- monoclinic C10H2N4O8Ba3 (space group #15): ML-r2SCAN+rVV10 mean electron effective mass 5.8 electron masses
- monoclinic Sc3BH4Br4F4 (space group #4): ML-r2SCAN+rVV10 formation energy -2.16 eV per atom
- hexagonal Co2AlB(10-11) (space group #180): ML-r2SCAN work function 4.54 eV
- Ta solute in Al at 400 K: ML-r2SCAN free energy of segregation to grain boundaries -0.33 eV
- Bi2O2S(110) on a Ga2AsP(100) [zincblende (110)] substrate: ML-r2SCAN+rVV10 (remark: this method failed a lab check) work of separation 0.68 J/m²
- monolayer SnSe in contact with W(111): ML-r2SCAN+rVV10 with HSE06 band edges (remark: this method failed a lab check) electron barrier 0.72 eV
- Na2HgSiSe4 (space group I-4): ML-HSE06 predicted band gap 2.53 eV
- amorphous Bi45S32Te23: ML-r2SCAN+rVV10 (remark: a learned potential made the glass) Young's modulus 24.5 GPa
- Fr2Li2SiO4 (space group P-1): ML-HSE06 predicted band gap 5.01 eV
- cubic SnYIn2 (space group #225): ML-r2SCAN plasma frequency 6.91 eV
- triclinic Sn4Zn3Mg2CaGe2P12 (space group #2), paired Zn-on-Mg and Mg-on-Zn antisites, charge: 0: ML-r2SCAN energy to exchange two nearby atoms -0.09 eV
- tetragonal YFO(211) (space group #107): ML-r2SCAN ionization potential 5.25 eV